In place of calculations or measurements, all entries below give a machine-learned model's estimate of what the named method would yield. Some random noise has been added.

The dopant segregation energy obtained with ML-r2SCAN for N occupying one Si site at the interface of Si(001) with an overlayer of IrSn (remark: an idealized interface) is -1.3 eV.
With exchange and correlation described by ML-r2SCAN+rVV10, the relaxed adhesion energy (work per area to split the interface, minimized over which surface keeps the impurity) for the Cu(111)/corundum-type Al2O3(11-20) stack with a sheet density of 3.7e14 O atoms per cm² between the layers (remark: this method failed a lab check: a work of adhesion's change between two substrates) is 2.1 J/m².
Estimated complex binding energy (sum of the two neutral formation energies minus that of the neutral pair) for the 1NN complex of an extra Zn atom between lattice sites with Zr at a site normally held by Ga in wurtzite GaN (ML-HSE06): 0.44 eV.
The ML-HSE06 functional places the binding energy (drop in energy from two distant neutral defects to one neutral pair) for a single Ca atom replacing Si as a nearest neighbour of Pd occupying one Ge site in SiGe, ordered as zinc blende (the real alloy is random) at 1.72 eV.
Note on a single Zn interstitial and the Cr-on-La substitution in adjacent positions in the La2O3 lattice: binding energy (neutral pair relative to its separate neutral parts, positive if bound) with ML-HSE06 is 2.22 eV.
Property: pair stabilization energy (energy saved by combining two neutral defects into a neutral complex); system: C substituting for Ge and Au occupying one Ge site side by side in germanium; ML-HSE06 value: about 0.5 eV.
The short answer is that the ML-HSE06 neutral complex binding energy for CaF2 (Fm-3m) with the C-on-Ca substitution sitting right next to Al at an interstitial site is 4.4 eV.
The ML-r2SCAN value of the segregation energy (minimum dopant energy over interface sites minus its energy within the semiconductor) for Ni at an interstitial site placed at the Ti2In5 (relaxed from COD 7222709)-on-Si(001) interface (remark: an idealized interface) is -1.49 eV.
According to ML-r2SCAN, the work of separation (relaxed, with the impurity staying on whichever surface gives the lower energy) for RuAl(110) in contact with YF3(001) (β-YF3 structure) across an interface containing 12.6 O atoms per square nanometre (remark: not checked against measurements) equals 1.0 J/m2.
The ML-r2SCAN prediction for the energy of segregation (dopant at the optimal interface site minus dopant in the semiconductor) of the LaSi2/SiGe(001) interface with a single Ni interstitial (remark: an idealized interface) is -1.9 eV.
In the ML-HSE06 description of the 1NN complex of one P atom in place of a host N atom with an extra Sc atom between lattice sites in bulk hexagonal BN, the defect binding energy (pair and separate parts all uncharged, positive means bound) is about 1.2 eV.
The value we adopt for the ML-HSE06 binding energy (cost of moving the two defects far apart, all species neutral) of the nearest-neighbour configuration of a single Hf interstitial and the Hf_Si substitutional defect in SiGe is 1.7 eV.
The segregation energy per dopant atom obtained with ML-r2SCAN for an extra H atom between lattice sites where Tl (hcp) meets SiGe(001) (remark: an idealized interface) is -0.3 eV.
Here the neutral complex binding energy for the Bi_Si substitutional defect immediately neighbouring a single Ni interstitial in SiGe, ordered as zinc blende (the real alloy is random) is given by ML-HSE06 as about 0.50 eV.
